Properties predicted by machine learning for known or invented materials (not first-principles results).

Formula  Space group  Functional  Remark  Result
monolayer PbI2 on Nb(110)  -  ML-r²SCAN+rVV10  -  work of separation without relaxation 2.29 J/m²
Sc$_4$SnSeS$_2$  P2/m  ML-HSE06  -  predicted energy gap 0.00 eV
KNbO$_3$/K$_{0.5}$Na$_{0.5}$SbO$_3$ heterostructure, coherently strained to (001)-oriented KNbO$_3$  -  an ML model of a dielectric-dependent hybrid+SOC  this method failed a lab check  conduction-band offset (K$_{0.5}$Na$_{0.5}$SbO$_3$ minus KNbO$_3$) -1.37 eV
YInO$_3$/Y$_{0.5}$Bi$_{0.5}$Ga$_{0.75}$Lu$_{0.25}$O$_3$ heterostructure, coherently strained to (001)-oriented BiScO$_3$  -  an ML model of a dielectric-dependent hybrid+SOC  this method failed a lab check  valence-band offset (YInO$_3$ minus Y$_{0.5}$Bi$_{0.5}$Ga$_{0.75}$Lu$_{0.25}$O$_3$) -0.69 eV
a-N$_{27}$H$_{36}$Zr$_{17}$C$_{20}$ (mass density 2.621 g cm⁻³)  -  ML-r²SCAN+rVV10  a learned potential made the glass  E 232 GPa
potassium sodium molybdenum oxide (KNaMo$_3$O$_{10}$)  Pnma  ML-r²SCAN+U  -  formation energy from the elements -2.08 eV/atom
radium molybdenum oxide (Ra$_3$Mo$_2$O$_7$)  Fmmm  ML-HSE06  -  high-frequency dielectric constant ε$_∞$ 5.39
Li$_6$TaS$_4$Br$_3$  R3  ML-r²SCAN  -  formation energy from the elements -1.52 eV/atom